- Fm-3m GeTe(110) on I-42d CaGeN2(110): ML-r²SCAN+rVV10 with HSE06 band edges valence offset (film less substrate) 1.88 eV
- Ga$_{4}$TiO$_{8}$ (C2/m), substitutional Al on the Ti site ($\mathrm{Al_{Ti}}$): ML-DFT-HSE06 (remark: further charges may be stable) transition level above valence band (0/-1) 0.96 eV
- MgS/ZnS$_{1-x}$Se$_{x}$ (x = 0.9375), strained to GaAs (001): ML-HSE06 + spin-orbit coupling (remark: this method failed a lab check) hole barrier from the first layer into the second -1.66 eV
- Be dissolved in Co (hcp) at 500 K: ML-DFT-r2SCAN free energy of segregation to grain boundaries -0.28 eV
- Rb$_{3}$ZnIn$_{2}$GeN$_{13}$ (Fmmm): ML-DFT-r2SCAN mean lattice thermal conductivity with one isotope of each element at 300 K by the Boltzmann equation in r2SCAN 1.26 W/(m K)
- AgV$_{2}$S$_{4}$ (Fd-3m), (311) surface: ML-DFT-r2SCAN surface energy 0.54 J/m2
- ZrNi on InGaP2(001): ML-DFT-r2SCAN interface energy -0.74 J/m²
- ordered MnTe$_{0.5}$Se$_{0.5}$ (Cmc2$_{1}$), temperature: 300: ML-r²SCAN+rVV10 mean lattice thermal conductivity with one isotope of each element at 300 K by the Boltzmann equation in r2SCAN 2.69 W/(m K)